Estimates for ideal, clean interfaces

estimated r2SCAN+rVV10 gives the hexagonal Cd(0001)/rhombohedral InF₃(0001) interface (remark: this method failed a lab check: work of separation) a work per unit area to separate the interface into two free surfaces of 0.6 J/m^2.
estimated r2SCAN+rVV10 predicts that the monoclinic CoGe(001)/cubic BaO(100) interface (remark: this method failed a lab check: work of separation) has a work per unit area to separate the interface into two free surfaces of 1.6 J/m^2.
estimated r2SCAN+rVV10 predicts that the tetragonal Ir₃Si(001)/HfO₂(010) (Pbca) interface (remark: this method failed a lab check: work of separation) has a work per unit area to separate the interface into two free surfaces of 2.6 J/m^2.
estimated r2SCAN+rVV10 predicts that I4/mcm W5Si3(110) on P-3m1 SrZn2As2(10-11) (remark: this method failed a lab check: work of separation) has a work per unit area to separate the interface into two free surfaces of 1.7 J/m^2.